Estimated by a model fitted to DFT

Within ML-predicted HSE06, the Cu_Zr substitutional defect in the first coordination shell of interstitial H in HfZrO4 (Pc) (an ordered alloy) is found to have a binding energy evaluated at the host's own trapped hole's level of 0.38 eV.
The +1 state of diffusing Zr interstitials in Si3N4 (β-phase) was studied in ML-r2SCAN, where its rate-limiting migration barrier equals 1.04 eV.
Within surrogate r2SCAN, I_N bound to a nearest-neighbour N vacancy in the +1 charge state in Si2N2O (Cmc21) (orthorhombic) is found to have a migration barrier of 4.59 eV.
In on Hf's site next to interstitial Ni in monoclinic HfO2 (P21/c) was studied in surrogate HSE06, where its binding energy (positive if they attract) (In_Hf(-1) + Ni_i(+1) → In_Hf–Ni_i(0)) equals 0.56 eV.
The nearest-neighbour pair of an interstitial Be atom and a single Al atom replacing Ti in anatase TiO2 (I41/amd) was studied in ML-estimated HSE06, where its neutral complex dissociation energy equals 3.35 eV.
Within surrogate HSE06, the As_F-Ga_F complex in fluorite CaF2 (remark: shallow levels aren't counted) is found to have a location of ε(-2/-3) above the valence band edge of 7.5 eV.
Within ML-predicted HSE06, interstitial In diffusion in SiC (F-43m) (3C, charge +3) is found to have a kinetic barrier to long-range diffusion of 3.33 eV.
Within surrogate HSE06, B on Ga's site next to Be on Ga's site in zinc-blende GaAs (F-43m) is found to have an energy gain upon B_Ga(0) + Be_Ga(-1) → B_Ga–Be_Ga(-1) of -0.07 eV.